ML-HSE06 predicts that LaSc3S6 (space group #12) has a predicted energy band gap of 2.20 eV.
ML-HSE06 predicts that In24IrSi23O72 (space group #5) has a predicted energy band gap of 1.67 eV.
ML-HSE06 predicts that BaGaF5 (space group #4) has a predicted energy band gap of 8.40 eV.
ML-HSE06 gives K7Mn3N8 (space group #2) a predicted energy band gap of 1.68 eV.
ML-HSE06 gives TlEu2Br6 (space group P-31m) a predicted energy band gap of 0.12 eV.
ML-HSE06 predicts that Ba8La16Al3Pb15 (space group #82) has a predicted energy band gap of 0.00 eV.
ML-HSE06 predicts that CrAgBr4Cl2 (space group #72) has a predicted energy band gap of 0.03 eV.
ML-HSE06 predicts that Sr4Sm4Ga3ScO16 (space group #99) (remark: 4f levels left out) has a predicted energy band gap of 3.87 eV.
an ML model of an optimally tuned hybrid with spin-orbit coupling predicts that AgHg2BSe4 (space group #121) has a predicted energy band gap of 0.80 eV.
ML-DD-r²SCANH with spin-orbit coupling gives Zr2TiGeO8 (space group #121) a predicted energy band gap of 5.31 eV.
ML-HSE06 predicts that HoRhO3 (space group P63/mmc) (remark: 4f levels left out) has a predicted energy band gap of 2.95 eV.
ML-HSE06 gives V3O2 (space group #9) a predicted energy band gap of 0.20 eV.
ML-HSE06 gives Cs2SiAg2Te2Se2 (space group C2) a predicted energy band gap of 2.23 eV.
ML-HSE06+D3 predicts that CuZn2Bi2 (space group #62) has a predicted energy band gap of 0.00 eV.
ML-HSE06 predicts that CdReCl6 (space group #5) has a predicted energy band gap of 2.93 eV.
ML-HSE06 predicts that Ba2Ni2Ge (space group #166) has a predicted energy band gap of 0.00 eV.
ML-HSE06 predicts that SnGe2Te2S (space group #36) has a predicted energy band gap of 0.93 eV.
ML-HSE06 gives CaMgO2 (space group #59) a predicted energy band gap of 5.90 eV.
ML-HSE06 gives TlAgTcCl6 (space group #163) a predicted energy band gap of 2.43 eV.
ML-HSE06 gives La16Bi15GaSe48 (space group #146) a predicted energy band gap of 1.69 eV.
ML-HSE06 predicts that Sr5Ni2Bi6P7Pt10 (space group I-4m2) has a predicted energy band gap of 0.00 eV.
ML-HSE06 predicts that NaLiZn4Bi2Te8 (space group #111) has a predicted energy band gap of 1.16 eV.
ML-HSE06 predicts that Ca3Fe2O6 (space group R-3) has a predicted energy band gap of 3.71 eV.
ML-HSE06 predicts that Re(O2)Cl3 (space group #10) has a predicted energy band gap of 2.98 eV.
ML-HSE06 predicts that RbBiO3 (space group #12) has a predicted energy band gap of 2.48 eV.
ML-HSE06 gives LiSnCl3 (space group #161) a predicted energy band gap of 4.59 eV.
ML-HSE06 gives BaCu(O2)2 (space group #124) a predicted energy band gap of 2.07 eV.
ML-HSE06 gives Ca3B9Sb3S13 (space group #4) a predicted energy band gap of 2.14 eV.
ML-HSE06 gives Ag2Pd14Zn9 (space group #160) a predicted energy band gap of 0.00 eV.
ML-DD-r²SCANH with spin-orbit coupling gives Mg27Te23S4 (space group #216) a predicted energy band gap of 3.34 eV.
ML-HSE06 gives Ba4In3Sn2Se8S4 (space group C2) a predicted energy band gap of 0.42 eV.
ML-HSE06 predicts that Sr3InRhO6 (space group #148) has a predicted energy band gap of 3.46 eV.